Values estimated by a neural network for possibly hypothetical materials (not calculations):

We ran ML-r2SCAN+rVV10 on antifluorite K2Te(110)/orthorhombic PtGeSe(010), fit 2 (remark: this method failed a lab check) and found that its work of separation is 0.62 J/m².
When cubic TiN(100)/cubic BaSnO3(110) is calculated with ML-r2SCAN+rVV10 (remark: this method failed a lab check), the work of separation is 1.84 J/m².
We ran ML-r2SCAN+rVV10 on orthorhombic Hf3AlN(010)/half-Heusler ZrCoBi(110) (remark: this method failed a lab check) and found that its work of separation is 3.55 J/m².
When tetragonal Mo2N(101)/monoclinic TaON(100) is calculated with ML-r2SCAN+rVV10 (remark: this method failed a lab check), the work of separation is 2.94 J/m².
When cubic RuGe(100)/rhombohedral Ti8C5(01-12) is calculated with ML-r2SCAN+rVV10 (remark: this method failed a lab check), the work of separation is 3.73 J/m².
When Fm-3m Ag(111) on Pnma MoO3(100) is calculated with ML-r2SCAN+rVV10 (remark: this method failed a lab check), the work of separation is 0.76 J/m².
We ran ML-r2SCAN+rVV10 on α-Co2Si(100)/tetragonal CrO2(100) (remark: this method failed a lab check) and found that its work of separation is 3.14 J/m².
We ran ML-r2SCAN+rVV10 on orthorhombic AlGaN2(100) [wurtzite (11-20)]/Ca3Sn2O7(110) (Cmc2_1) (remark: this method failed a lab check) and found that its work of separation is 2.53 J/m².
We ran ML-r2SCAN+rVV10 on orthorhombic LaAsTe(101)/orthorhombic Gd3GaO6(110) (remark: this method failed a lab check) and found that its work of separation is 0.91 J/m².
When rhombohedral Bi2Te2S(0001)/monoclinic Sc2Si2O7(010) is calculated with ML-r2SCAN+rVV10 (remark: this method failed a lab check), the work of separation is 0.38 J/m².
We ran ML-r2SCAN+rVV10 on NaCl-type LaBi(100)/tetragonal BaTiO3(210) (remark: this method failed a lab check) and found that its work of separation is 1.19 J/m².
We ran ML-r2SCAN+rVV10 on CuAu-I-type MnPt(110)/orthorhombic GeSe(100) (remark: this method failed a lab check) and found that its work of separation is 1.62 J/m².